About these data: all values are estimated by a machine-learned model of the named method and are neither calculated nor measured. Some random noise has been added.

What does surrogate DFT-HSE06 give for the pairing energy for neutral pair from neutral constituents (energy cost of separating the pair) of the aluminum-antimony pair (Alᵢ–Sb_{Ge}) in zinc blende SiGe (ordered alloy)? 0.3 eV.
Q: What is the surrogate DFT-HSE06 binding energy (positive if they attract) (between neutral defects) for a substitutional Ge impurity paired with a substitutional Mn impurity in silicon-I? A: -0.1 eV.
The table lists the surrogate DFT-HSE06 cluster binding energy (isolated neutral vacancy and dopants minus the neutral cluster) for a vacancy decorated with two N and two Si on adjacent substitutional sites in α-Ge as about 3.3 eV.
Modelling the (Ti_i + Ta_i) complex in α-germanium with surrogate DFT-HSE06, one finds that the pair binding energy for neutral pair from neutral constituents (positive if bound) is 1.4 eV.
Within the surrogate DFT-HSE06 approximation, the binding energy (positive if they attract) (between neutral defects) for the Ni(Ge)-Va(Si) complex in zinc-blende SiGe (atomically ordered alloy) takes the value 1.4 eV.
According to surrogate DFT-HSE06, the interstitial detachment energy (cost of moving the added interstitial far from the cluster, all species neutral) for a vacant site bordered by one Ga in substitutional positions in diamond-cubic Ge (Fd-3m) with the Cu_i defect attached equals 3.04 eV.
The surrogate DFT-HSE06 result for the binding energy Eb for neutral pair from neutral constituents (energy cost of separating the pair) of Hf on Ge's site next to Te on Ge's site in diamond-cubic Ge (Fd-3m) is 1.41 eV.
With surrogate DFT-HSE06, the complex binding energy for neutral pair from neutral constituents (energy cost of separating the pair) for silver in an interstitial position paired with an arsenic-on-silicon substitution (Ag$_{\mathrm{i}}$–As$_{\mathrm{Si}}$) in zinc blende Si$_{0.5}$Ge$_{0.5}$ (chemically ordered alloy) is 0.29 eV.
Result for the Ba-As pair (Ba_Ge–As_Si) in zinc blende SiGe (an ordered alloy), surrogate DFT-HSE06 level, binding energy of the complex (positive = bound) for neutral defects: 1.9 eV.
We report the surrogate DFT-HSE06 overall cluster binding energy (all species neutral, positive when more stable than the fully separated parts) for the SbSeV complex in diamond-cubic Ge as 4.28 eV.
Within surrogate DFT-HSE06, the E_b (neutral pair from neutral constituents, positive means attraction) for Al on Ge's site next to Bi on Si's site in zinc-blende SiGe (F-43m, an ordered alloy) comes to 1.57 eV.
What does surrogate DFT-HSE06 give for the binding energy (positive if they attract) (between neutral defects) of the tungsten–zirconium complex (W_Si–Zr_i) in zinc-blende SiGe (F-43m, an ordered alloy)? 2.32 eV.
Surrogate DFT-HSE06 puts the pair binding energy (neutral pair from neutral constituents, energy released on pairing) for Hf on Ge's site next to Li on Ge's site in diamond-cubic Ge (Fd-3m) at 2.4 eV.
